Surrogate-model predictions

a LiPd(10-10)/Y2C3(100) stack was studied in estimated r2SCAN+rVV10, where its work of separation equals 2.5 J/m2.
Na(110) in contact with IrO2(110) was studied in estimated r2SCAN+rVV10 (remark: this method has passed no lab check, and failed one on pairs that react), where its work of separation equals 2.2 J/m2.
an Au(100)/Cs2TeCl6(110) stack was studied in estimated r2SCAN+rVV10 (remark: this method failed a lab check: work of separation), where its work of separation equals 0.4 J/m2.
Within estimated r2SCAN+rVV10, a NbIr(100)/Ni2Si(101) stack is found to have a work of separation of 4.7 J/m2.
C2/c Cu6Sn5(100) on R-3c Ba3W2O9(01-12) was studied in estimated r2SCAN+rVV10 (remark: this method failed a lab check: work of separation), where its work of separation equals 0.6 J/m2.
Within estimated r2SCAN+rVV10, Zr(0001) in contact with Ti-terminated Ti5Si3(10−11) (remark: this method has passed no lab check, and failed one on pairs that react) is found to have a work of separation of 3.6 J/m2.
a MgH2(101)/BaCO3(100) stack was studied in estimated r2SCAN+rVV10, where its work of separation equals 0.8 J/m2.
TiN(001) in contact with IrSi(011) was studied in estimated r2SCAN+rVV10 (remark: this method has passed no lab check, and failed one on pairs that react), where its work of separation equals 2.1 J/m2.
a Ti8C5(01-12)/ZnSe2(100) stack was studied in estimated r2SCAN+rVV10 (remark: this method failed a lab check: work of separation), where its work of separation equals 3.4 J/m2.
Within estimated r2SCAN+rVV10, CoAl(110) in contact with WSi2(110) (remark: this method has passed no lab check, and failed one on pairs that react) is found to have a work of separation of 4.1 J/m2.
a RbLaSe2(10-14)/Na4OI2(001) stack was studied in estimated r2SCAN+rVV10, where its work of separation equals 0.4 J/m2.
Within estimated r2SCAN+rVV10, R-3m Sb2Te3(0001) on P4/nmm WO3(001) is found to have a work of separation of 0.3 J/m2.
a Ta(111)/K3Bi(10-10) stack was studied in estimated r2SCAN+rVV10 (remark: this method failed a lab check: work of separation), where its work of separation equals 1 J/m2.
Pt(111) in contact with ZrN(110) was studied in estimated r2SCAN+rVV10 (remark: this method has passed no lab check, and failed one on pairs that react), where its work of separation equals 4 J/m2.
a PtSn(10-11)/AlB2-type YSi2(10-10) stack was studied in estimated r2SCAN+rVV10, where its work of separation equals 2.7 J/m2.
a LaOS(110)/Mg2SiO4(100) stack was studied in estimated r2SCAN+rVV10, where its work of separation equals 1.4 J/m2.
Within estimated r2SCAN+rVV10, a Mo(100)/ferroelectric orthorhombic HfO2(110) stack (remark: this method failed a lab check: work of separation) is found to have a work of separation of 2.3 J/m2.
Within estimated r2SCAN+rVV10, R-3m RbNdS2(10-14) on C2/m Ga2O3(100) is found to have a work of separation of 0.6 J/m2.
Be(0001) in contact with N-terminated Ta2N(0001) was studied in estimated r2SCAN+rVV10 (remark: this method has passed no lab check, and failed one on pairs that react), where its work of separation equals 2.8 J/m2.
Within estimated r2SCAN+rVV10, a Co2MnSi(111)/SmSI(0001) stack (remark: this method failed a lab check: work of separation) is found to have a work of separation of 0.6 J/m2.
a MnSb(10-10)/MgAl2O4(110) stack was studied in estimated r2SCAN+rVV10 (remark: this method failed a lab check: work of separation), where its work of separation equals 1.1 J/m2.
Within estimated r2SCAN+rVV10, Pm-3m PrB6(111) on P21/m ZrS3(001) (remark: this method failed a lab check: work of separation) is found to have a work of separation of 0.6 J/m2.
Within estimated r2SCAN+rVV10, a CaSO4(001)/HfS2(0001) stack is found to have a work of separation of 0.2 J/m2.
Within estimated r2SCAN+rVV10, a Sm(0001)/TiRu(110) stack is found to have a work of separation of 3.3 J/m2.
Within estimated r2SCAN+rVV10, P6/mmm HfB2(11-20) on Pm-3n Nb3Te(100) is found to have a work of separation of 4.7 J/m2.
P63/mmc BaAgSb(0001) on P3221 SiO2(10-10) was studied in estimated r2SCAN+rVV10, where its work of separation equals 1.2 J/m2.
Within estimated r2SCAN+rVV10, Zn(0001) on PbF2(110) (fluorite structure) (remark: this method failed a lab check: a work of adhesion's change between two substrates) is found to have a work of separation of 0.3 J/m2.
Within estimated r2SCAN+rVV10, Cmcm ScSi(001) on P-6m2 NbN(10-11) is found to have a work of separation of 2.6 J/m2.
a Ti3AlC2(0001)/PbF2(111) stack was studied in estimated r2SCAN+rVV10 (remark: this method failed a lab check: work of separation), where its work of separation equals 2.5 J/m2.
Pm-3m LaPd3(110) on C2/m Ga2O3(100) was studied in estimated r2SCAN+rVV10 (remark: this method failed a lab check: work of separation), where its work of separation equals 1.5 J/m2.
Within estimated r2SCAN+rVV10, Y(0001) on Ta-ended TaB2(0001) (aluminium diboride structure) (remark: this method has passed no lab check, and failed one on pairs that react) is found to have a work of separation of 3.3 J/m2.
an Ir(111)/Fe3C(010) stack was studied in estimated r2SCAN+rVV10, where its work of separation equals 5.8 J/m2.